# Estimates from a network trained on simulations for known or invented materials

[ML-r²SCAN+U] BiFeIrO₆ in P-31c, trigonal: product of resistivity and electron mean free path along the most favourable axis = 65.0 ×10⁻¹⁶ Ω m²
[ML-r²SCAN] Fe5PdIn2Al2 in P4/mbm: product of resistivity and electron mean free path along the most favourable axis = 13.6 ×10⁻¹⁶ Ω m²
[ML-r²SCAN] CaMg₃Ge₂ in C2/m, monoclinic: product of resistivity and electron mean free path along the most favourable axis = 26.1 ×10⁻¹⁶ Ω m²
[ML-r²SCAN] MnNi5Mg in P4/mmm: product of resistivity and electron mean free path along the most favourable axis = 9.8 ×10⁻¹⁶ Ω m²
[ML-r²SCAN] HfPd₉Te₂ in P4/mmm, tetragonal: product of resistivity and electron mean free path along the most favourable axis = 14.3 ×10⁻¹⁶ Ω m²
[ML-r²SCAN] Gd4Co3Ga16 in P4/mmm: product of resistivity and electron mean free path along the most favourable axis = 30.6 ×10⁻¹⁶ Ω m²
[ML-r²SCAN+rVV10] titanium(IV) telluride in P-6m2, hexagonal: product of resistivity and electron mean free path along the most favourable axis = 27.9 ×10⁻¹⁶ Ω m²
[ML-r²SCAN] NbCr₂Mo₃ in Imma, orthorhombic: product of resistivity and electron mean free path along the most favourable axis = 9.0 ×10⁻¹⁶ Ω m²
[ML-r²SCAN] MgPd4ZnGa2 in P4/mmm: product of resistivity and electron mean free path along the most favourable axis = 8.4 ×10⁻¹⁶ Ω m²
[ML-r²SCAN] HfAuIr in Cmcm, orthorhombic: product of resistivity and electron mean free path along the most favourable axis = 13.7 ×10⁻¹⁶ Ω m²
[ML-r²SCAN] SrSeAgSi₃ in Fmmm, orthorhombic: product of resistivity and electron mean free path along the most favourable axis = 30.9 ×10⁻¹⁶ Ω m²
[ML-r²SCAN] ScCu₂Ga in I4/mmm, tetragonal: product of resistivity and electron mean free path along the most favourable axis = 13.6 ×10⁻¹⁶ Ω m²
[ML-r²SCAN+rVV10] Ac₄PdCu in P2/m, monoclinic: product of resistivity and electron mean free path along the most favourable axis = 17.9 ×10⁻¹⁶ Ω m²
[ML-r²SCAN] Cu₃MnGa₂Se₆ in Fdd2, orthorhombic: product of resistivity and electron mean free path along the most favourable axis = 43.0 ×10⁻¹⁶ Ω m²
[ML-r²SCAN] La₅Ru₂Ge in I4/mcm, tetragonal: product of resistivity and electron mean free path along the most favourable axis = 21.4 ×10⁻¹⁶ Ω m²
[ML-r²SCAN] Ti₉Nb₃Sn₂Mo₆ in P2₁/c, monoclinic: product of resistivity and electron mean free path along the most favourable axis = 15.0 ×10⁻¹⁶ Ω m²
[ML-r²SCAN+rVV10] Ca₂RhAu in R3m, rhombohedral: product of resistivity and electron mean free path along the most favourable axis = 29.5 ×10⁻¹⁶ Ω m²
[ML-r²SCAN] Sc₂Pt₆P₃ in I4₁/amd, tetragonal: product of resistivity and electron mean free path along the most favourable axis = 19.1 ×10⁻¹⁶ Ω m²
[ML-r²SCAN] Mg₁₄CoIr in P-6m2, hexagonal: product of resistivity and electron mean free path along the most favourable axis = 16.4 ×10⁻¹⁶ Ω m²
[ML-r²SCAN] RhNiBi2 in Pm: product of resistivity and electron mean free path along the most favourable axis = 10.0 ×10⁻¹⁶ Ω m²
[ML-r²SCAN] MgAg3Ge in P21/c: product of resistivity and electron mean free path along the most favourable axis = 15.3 ×10⁻¹⁶ Ω m²
[ML-r²SCAN] Y₂Pd₃AgNi₄ in P-4m2, tetragonal: product of resistivity and electron mean free path along the most favourable axis = 14.0 ×10⁻¹⁶ Ω m²
[ML-r²SCAN+rVV10] Sr₂GaTeSe₅ in Cmc2₁, orthorhombic: product of resistivity and electron mean free path along the most favourable axis = 35.0 ×10⁻¹⁶ Ω m²
[ML-r²SCAN] Sc₄Pd₃Al in R-3m, rhombohedral: product of resistivity and electron mean free path along the most favourable axis = 12.7 ×10⁻¹⁶ Ω m²